# A fitted model's guesses for materials that may not exist (not simulated directly)

compound & symmetry & system & theory & remark & result \\
\hline
AlAg2RhO4 & Imm2, No. 44 & - & ML-HSE06 & - & total (electronic + ionic) dielectric constant 10.0 \\
Ta4Ti3VPt14Rh2 & P3m1 & - & ML-r²SCAN & - & G 103 GPa \\
CaAl2O(BO3)2 & R32, No. 155 & neutral V_O, O-rich & ML-r²SCAN & - & energy of formation 6.01 eV \\
amorphous Al0.33Si0.31Ti0.21B0.15O1.76 & - & - & ML-r²SCAN+rVV10 & a learned potential made the glass & energy of formation -3.02 eV atom⁻¹ \\
tetragonal MgSiAs2 (001) on top of half-Heusler LiAlSi (110) & - & - & ML-r²SCAN+rVV10 with HSE06 band edges & - & band offset VBM(MgSiAs2) − VBM(LiAlSi) -0.72 eV \\
Ti5Os7Sn3 & R3m, No. 160 & - & ML-r²SCAN & - & estimated band gap 0.04 eV \\
crystalline RuZn gate on a-HfO2 & - & - & ML-r²SCAN & a learned potential made the glass; this method failed a lab check & EWF 4.44 eV \\
amorphous Ge78Sr22 oxynitride with 34% N & - & - & an ML model of a learned potential & - & density ρ 4.09 g/cc \\
Fe2V3Sb(PO4)6 & P1, No. 1 & (010) surface plane & ML-r²SCAN & - & ionisation energy 5.24 eV \\
AgNbO2F2 & Cmmm, No. 65 & - & ML-r²SCAN & without LO-TO splitting & top zone-centre optical mode 881 cm⁻¹ \\
In0.375Ga0.625As/Al0.25Ga0.75As0.5Sb0.5 heterojunction, coherently strained to (001)-oriented InAs0.875P0.125 & - & - & ML-HSE06 + spin-orbit coupling & this method failed a lab check & band offset VBM(In0.375Ga0.625As) − VBM(Al0.25Ga0.75As0.5Sb0.5) -0.13 eV \\
NaYSi2O6 & P4/mmm, No. 123 & - & ML-r²SCAN & - & estimated band gap 4.48 eV \\
Pr3GaO6 & Cmc2_1, No. 36 & V_O migration, ion charge: -2, path: the easiest & ML-r²SCAN on a learned potential's paths & - & migration barrier 0.72 eV \\
Hf3TeSe5 & P31m & (2-1-13) surface & ML-r²SCAN+rVV10 & - & surface energy 0.51 J/m^2 \\
Na4Ca2HfGa2F18 & Pmn2_1, No. 31 & - & ML-HSE06 & - & electronic dielectric constant 2.02 \\
YSc(PO4)2 & P21 & - & ML-HSE06 & - & electronic dielectric constant 2.98 \\
I-42d ZnSnSb2(110) on F-43m AlSb(100) & - & - & ML-r²SCAN+rVV10 with HSE06 band edges & - & band offset VBM(ZnSnSb2) − VBM(AlSb) 0.50 eV \\
CoLuRhO4 & I4cm, No. 108 & - & ML-r²SCAN+U and HSE06 & - & total (electronic + ionic) dielectric constant 14.2 \\
GaAs0.4375Sb0.5625/In0.375Al0.625As heterojunction, coherently strained to (001)-oriented In0.75Al0.25As & - & - & ML-HSE06 + spin-orbit coupling & this method failed a lab check & band offset VBM(GaAs0.4375Sb0.5625) − VBM(In0.375Al0.625As) 0.65 eV \\
cubic LiBr (100)/hexagonal WSe2 (0001) stack & - & - & ML-r²SCAN+rVV10 & this method failed a lab check & work of separation per unit area 0.25 J/m^2 \\
Pd(TeO3)2 & P-3 & - & ML-r²SCAN+rVV10 & - & enthalpy of formation -0.86 eV atom⁻¹ \\
Ti2Ni6Ag2H5 & R-3m, No. 166 & - & ML-r²SCAN & - & B0 169 GPa \\
Al31Ni6Ta63 glass & - & - & ML-r²SCAN & a learned potential made the glass & energy of formation -0.07 eV atom⁻¹ \\
HfZrRuSi4 & Cmcm, No. 63 & (010) surface plane & ML-r²SCAN & - & surface energy 1.73 J/m^2 \\